Surrogate-model predictions

HfSe₃(10-1) grown on Sr₃GeO(100) by surrogate r2SCAN+rVV10 → work per unit area to separate the interface into two free surfaces 1.63 J/m2
Cmcm ScGe(111) on P4/mmm BaNb4O6(100) by surrogate r2SCAN+rVV10 → work per unit area to separate the interface into two free surfaces 2.54 J/m2
Tl(0001)/SiO₂(111) (α-cristobalite type) by surrogate r2SCAN+rVV10 (remark: this method failed a lab check: a work of adhesion's change between two substrates) → reversible work per unit area to separate the interface into two free surfaces 0.42 J/m2
F-43m BN(100) on I4/mmm BaO2(001) by surrogate r2SCAN+rVV10 → work per unit area to separate the interface into two free surfaces 2.57 J/m2
WB₂(0001) grown on InAs(111)A by surrogate r2SCAN+rVV10 (remark: this method failed a lab check: work of separation) → work per unit area to separate the interface into two free surfaces 2.89 J/m2
Ti₃AlC(110) grown on DyCl₃(010) by surrogate r2SCAN+rVV10 (remark: this method failed a lab check: work of separation) → work per unit area to separate the interface into two free surfaces 1.37 J/m2
WTe₂(001) grown on VB(010) by surrogate r2SCAN+rVV10 → work per unit area to separate the interface into two free surfaces 1.98 J/m2
Fm-3m YB12(110) on Pna21 ZnSiN2(010) by surrogate r2SCAN+rVV10 (remark: this method failed a lab check: work of separation) → work per unit area to separate the interface into two free surfaces 3.31 J/m2
WSi₂(001) grown on BaMoO₃(100) by surrogate r2SCAN+rVV10 → work per unit area to separate the interface into two free surfaces 2.23 J/m2
LiPd(0001) grown on TiSi(210) by surrogate r2SCAN+rVV10 → work per unit area to separate the interface into two free surfaces 3.02 J/m2
Pm-3m LuPd(110) on I41/amd Zr9S2(001) by surrogate r2SCAN+rVV10 → work per unit area to separate the interface into two free surfaces 2.84 J/m2
Ho(0001) grown on In(110) by surrogate r2SCAN+rVV10 → work per unit area to separate the interface into two free surfaces 2.32 J/m2
PaAs(100) grown on bcc W(100) by surrogate r2SCAN+rVV10 → work per unit area to separate the interface into two free surfaces 3.55 J/m2
Cmcm YGe(001) on I-4 Cu2ZnSnS4(100) by surrogate r2SCAN+rVV10 (remark: this method failed a lab check: work of separation) → work per unit area to separate the interface into two free surfaces 1.54 J/m2
Pnma Rb2ZnCl4(011) on P4/nmm BaHI(001) by surrogate r2SCAN+rVV10 → work per unit area to separate the interface into two free surfaces 0.22 J/m2
Zr₃AlN(001) grown on ScB₂(11-20) by surrogate r2SCAN+rVV10 → work per unit area to separate the interface into two free surfaces 3.52 J/m2